{"compound": "HoAgSe2 (holmium silver selenide)", "space_group": "#109", "system": "Sr_Ag center", "method": "ML-HSE", "remark": "further charges may be stable; 4f levels left out", "E(0/+) - E_VBM [eV]": 1.59}
{"compound": "ordered Mg0.125Zn0.875O", "space_group": "#156", "system": "C_O center", "method": "ML-HSE", "remark": "further charges may be stable", "E(0/+) - E_VBM [eV]": 1.34}